Learned estimates of DFT results for possibly hypothetical materials.

compound & symmetry & theory & remark & top zone-centre optical mode [cm-1] \\
\hline
Al$_3$Rh & P4$_2$/mnm, tetragonal & ML-r2SCAN & without LO-TO splitting & 435 \\
BaAl2C2 & P-3m1 & ML-r2SCAN & without LO-TO splitting & 591 \\
BiO$_3$Y & Pccn, orthorhombic & ML-r2SCANh & without LO-TO splitting & 626 \\
Lu5Ge3 & I4/mcm & ML-r2SCAN & without LO-TO splitting & 211 \\
Ca2CoTaN4 & I-4 & ML-HSE06 & without LO-TO splitting & 874 \\
Pa3Pd3Sb4 & I-43d & ML-r2SCAN & without LO-TO splitting & 182 \\
CNOF5 & P1 & ML-r2SCAN+rVV10 & without LO-TO splitting & 2093 \\
F$_8$K$_6$O$_4$PbTiZr & C2/m, monoclinic & ML-PBEsol+U & without LO-TO splitting & 752 \\
NNbV & Pnma, orthorhombic & ML-r2SCAN & without LO-TO splitting & 636 \\
Ag$_4$InSe$_8$Y$_3$ & R$\bar{3}$m, rhombohedral & ML-r2SCAN+rVV10 & without LO-TO splitting & 202 \\
B$_2$CoMnSc & I$\bar{4}$m2, tetragonal & ML-r2SCAN & without LO-TO splitting & 633 \\
BaO$_7$Zn$_2$Zr$_2$ & P2$_1$/m, monoclinic & ML-r2SCAN & without LO-TO splitting & 741 \\
Ge$_2$Li$_4$N$_6$Sr$_3$ & C2/m, monoclinic & ML-r2SCAN & without LO-TO splitting & 741 \\
BaN$_2$O$_3$SiSrTi & R3c, rhombohedral & ML-PBE0 & without LO-TO splitting & 1008 \\
BaMgO$_6$Ti$_2$ & R$\bar{3}$c, rhombohedral & ML-r2SCAN & without LO-TO splitting & 776 \\
Ca$_3$MgO$_4$ & I4/mmm, tetragonal & ML-r2SCAN & without LO-TO splitting & 481 \\